Source of all values: a machine-learned model estimating the named method's output, not calculations or measurements. Some random noise has been added.

Density functional theory with surrogate r2SCAN puts the interfacial dopant segregation energy for Bi on the Ge sublattice located at the Ge(110)/Hf boundary (remark: an idealized interface) at -0.89 eV.
Our surrogate HSE06 estimate of the pair binding energy (energy of the isolated neutral defects minus that of the neutral pair) for the nearest-neighbour pair of an extra Pd atom between lattice sites and interstitial O in zinc-blende ZnS is about 2.4 eV.
Note on Au(001) deposited over 1.4e15 F atoms per square centimetre on TaN-ended ε-Fe2N-type Ta2N(10-11) (remark: this method has passed no lab check, and failed one on pairs that react): relaxed separation work (lower of the values for leaving the impurity on the film or on the substrate) with surrogate r2SCAN+rVV10 is 0.4 J/m2.
Method: surrogate HSE06; property: pair binding energy; structure: vanadium on the Si sublattice in the first coordination shell of the Zr-on-Ge substitution in SiGe, ordered as zinc blende (the real alloy is random) (remark: all defects neutral); value: 2.10 eV.
In this work, the relaxed separation energy per unit area for a layer of Nb(110) on a substrate of S-ended 211 MAX-type Ti2SC(0001) with an amount of S equivalent to 2/3 ML sandwiched between them (remark: this method has passed no lab check, and failed one on pairs that react) at the surrogate r2SCAN+rVV10 level is 0.4 J/m2.
Q: What is the surrogate HSE06 binding energy (energy released when two neutral defects form a neutral pair) for the nearest-neighbour pair of substitutional Sn and substitutional As on the Ge site in Ge? A: 0.6 eV.
Evaluating the binding energy (energy released when two neutral defects form a neutral pair) for the Pt interstitial adjacent to Re at a site normally held by Sc in bixbyite Sc2O3 with surrogate HSE06 gives about 1.3 eV.
[surrogate r2SCAN] The energy of segregation (dopant at the optimal interface site minus dopant in the semiconductor) for the VGe2 (CrSi2 type)/SiGe(001) interface with Se at a site normally held by Si (remark: an idealized interface) is -2.2 eV.
